Machine-learning estimates, not calculations

ML-estimated r2SCAN+rVV10 run on Fm-3m Co2MnSn(100) covered by Pm-3m NbO(100) finished: separation work = 5.16 J m-2
ML-estimated r2SCAN+rVV10 run on F-43m LiZnN(110) covered by Fm-3m CaO(100) finished: separation work = 1.41 J m-2
ML-estimated r2SCAN+rVV10 run on Cmc21 Sr2Nb2O7(010) covered by Fm-3m Co2MnGe(110) (remark: this method failed a lab check: work of separation) finished: separation work = 1.26 J m-2
ML-estimated r2SCAN+rVV10 run on Pm-3m Pd3Sn(111) on P-3m1 MgBe2N2(0001) (remark: this method failed a lab check: work of separation) finished: separation work = 1.57 J m-2
ML-estimated r2SCAN+rVV10 run on P63/mmc Tb(0001) on P3221 CaIr2P2(10-10) (remark: this method failed a lab check: work of separation) finished: separation work = 3.09 J m-2
ML-estimated r2SCAN+rVV10 run on F-43m GaSb(100) covered by C2/m GaTe(20-1) finished: separation work = 0.21 J m-2
ML-estimated r2SCAN+rVV10 run on R-3m Ca2AsI(0001) covered by Fm-3m Na2Te(111) finished: separation work = 0.16 J m-2
ML-estimated r2SCAN+rVV10 run on R-3m RbHoSe2(0001) covered by P6/mmm LaGa2(0001) (remark: this method failed a lab check: work of separation) finished: separation work = 0.65 J m-2
ML-estimated r2SCAN+rVV10 run on Fm-3m PtSn2(111) covered by Cmcm HfTe5(010) finished: separation work = 0.35 J m-2
ML-estimated r2SCAN+rVV10 run on P-6m2 WC(10-11) covered by Fm-3m Co2FeAl(111) finished: separation work = 4.66 J m-2
ML-estimated r2SCAN+rVV10 run on Fm-3m NaF(100) covered by C2 Ni5Ge3(100) (remark: this method failed a lab check: work of separation) finished: separation work = 0.65 J m-2
ML-estimated r2SCAN+rVV10 run on Pnma GeSe(100) covered by I4/mmm Pt2Si(101) (remark: this method failed a lab check: work of separation) finished: separation work = 1.23 J m-2
ML-estimated r2SCAN+rVV10 run on Fddd TiGe2(010) covered by Pbcn V2C(010) finished: separation work = 3.48 J m-2
ML-estimated r2SCAN+rVV10 run on I4/mmm Mn2Au(103) on Fm-3m YPo(100) finished: separation work = 1.56 J m-2
ML-estimated r2SCAN+rVV10 run on P-6m2 MoP(0001) covered by Pm-3m LaMg(100) finished: separation work = 3.26 J m-2
ML-estimated r2SCAN+rVV10 run on P-3m1 AgScSe2(10-14) covered by Fd-3m LaRh2(100) (remark: this method failed a lab check: work of separation) finished: separation work = 2.02 J m-2
ML-estimated r2SCAN+rVV10 run on Fm-3m Ca(111) covered by P4/mbm Nb3B2(100) finished: separation work = 2.32 J m-2
ML-estimated r2SCAN+rVV10 run on Pnma SrNbO3(101) on I41/a BaMoO4(001) (remark: this method failed a lab check: work of separation) finished: separation work = 1.83 J m-2
ML-estimated r2SCAN+rVV10 run on F-43m CdSe(100) covered by I-42d CuAlTe2(001) finished: separation work = 1.44 J m-2
ML-estimated r2SCAN+rVV10 run on I4/m Zr5Te4(100) on Immm CsO(010) (remark: this method failed a lab check: work of separation) finished: separation work = 0.29 J m-2
ML-estimated r2SCAN+rVV10 run on P63/mmc V2GaC(0001) covered by Pm-3m PdCu3(110) finished: separation work = 4.33 J m-2
ML-estimated r2SCAN+rVV10 run on R-3m NaHoS2(10-14) covered by P63/mmc Ti2InN(0001) (remark: this method failed a lab check: work of separation) finished: separation work = 1.88 J m-2
ML-estimated r2SCAN+rVV10 run on P63/mmc Tb(10-10) covered by I4/mmm TiH2(101) finished: separation work = 2.26 J m-2
ML-estimated r2SCAN+rVV10 run on P63/mcm Zr5Ge3(0001) on Im-3m Ta(100) finished: separation work = 3.47 J m-2
ML-estimated r2SCAN+rVV10 run on C2/m As2Te3(100) covered by Pm-3m ScRh3(100) (remark: this method failed a lab check: work of separation) finished: separation work = 3.26 J m-2
ML-estimated r2SCAN+rVV10 run on I-42d CdSnP2(100) covered by P63/mmc RhTe(10-10) (remark: this method failed a lab check: work of separation) finished: separation work = 1.14 J m-2
ML-estimated r2SCAN+rVV10 run on R-3m Y2C(10-14) on P-1 HfZrO4(001) [baddeleyite (001)] (remark: this method failed a lab check: work of separation) finished: separation work = 2.57 J m-2
ML-estimated r2SCAN+rVV10 run on P-62m TaN(10-10) covered by Cmcm Y3Ge4(001) finished: separation work = 3.98 J m-2
ML-estimated r2SCAN+rVV10 run on P213 CoSi(100) on Pna21 ZnCl2(100) (remark: this method failed a lab check: work of separation) finished: separation work = 0.89 J m-2
ML-estimated r2SCAN+rVV10 run on P-3m1 Sb2Te(0001) covered by P63/mmc La(0001) finished: separation work = 2.01 J m-2
ML-estimated r2SCAN+rVV10 run on I-4 Zr3Te(100) on P21/m ZrTe3(001) finished: separation work = 2.06 J m-2
ML-estimated r2SCAN+rVV10 run on Fd-3m SrPd2(100) on Pnma CoB(110) finished: separation work = 2.94 J m-2